Surrogate-model predictions for known or invented materials (not simulated directly):

Sr(111)/NaCl(110) (rock salt structure) interface by ML-r2SCAN+rVV10 with HSE06 band edges → Φ_Bn 1.02 eV
In(101)/BP(110) (zinc blende structure) interface by ML-r2SCAN+rVV10 with HSE06 band edges → Φ_Bn 1.34 eV
Au(001)/CaF₂(110) (fluorite structure) interface by ML-r2SCAN+rVV10 with HSE06 band edges → Φ_Bn 5.32 eV
Cd(0001) on ZnAl2O4(001) (spinel structure) by ML-r2SCAN+rVV10 with HSE06 band edges → Φ_Bn 2.25 eV
Zn(0001) on CdF2(111) (fluorite structure) by ML-r2SCAN+rVV10 with HSE06 band edges → Φ_Bn 0.28 eV
Mo(110)/Li-ended LiAlO₂(101) (γ-LiAlO2 structure) interface by ML-r2SCAN+rVV10 with HSE06 band edges → Φ_Bn 1.94 eV
W(110)/CaO(110) (rock salt structure) interface by ML-r2SCAN+rVV10 with HSE06 band edges → Φ_Bn 1.44 eV
Ni(111)/C(110) (diamond structure) interface by ML-r2SCAN+rVV10 with HSE06 band edges → Φ_Bn 4.15 eV
Na(110)/InTaO₄(010) (wolframite structure) interface by ML-r2SCAN+rVV10 with HSE06 band edges → Φ_Bn 1.27 eV
AgMg(110)/La₂O₃(0001) (A-type sesquioxide structure) interface by ML-r2SCAN+rVV10 with HSE06 band edges → Φ_Bn 1.61 eV
V(110)/MgCO₃(10−14) (calcite structure) interface by ML-r2SCAN+rVV10 with HSE06 band edges → Φ_Bn 2.18 eV
Au(001) on BaO(001) (rock salt structure) by ML-r2SCAN+rVV10 with HSE06 band edges → Φ_Bn 2.30 eV
Ni(111) on YTaO4(−111) (M′-fergusonite structure) by ML-r2SCAN+rVV10 with HSE06 band edges → Φ_Bn 1.94 eV
CuPd(110)/C(111) (diamond structure) interface by ML-r2SCAN+rVV10 with HSE06 band edges → Φ_Bn 3.86 eV
Pt(001)/KMgF₃(110) (cubic perovskite structure) interface by ML-r2SCAN+rVV10 with HSE06 band edges → Φ_Bn 4.38 eV
Ag(001)/Ti-ended CaTiO₃(010) (orthorhombic perovskite structure) interface by ML-r2SCAN+rVV10 with HSE06 band edges → Φ_Bn 0.34 eV